Approximate values from a learned model for materials that may not exist

## SrMg2N2(001) [I4/mcm]
ML-DFT-r2SCAN results
E_vac − E_VBM: 2.0 eV

## Mg2Hf5O12 [P1], (001) surface
ML-DFT-r2SCAN results
E_vac − E_VBM: 7.0 eV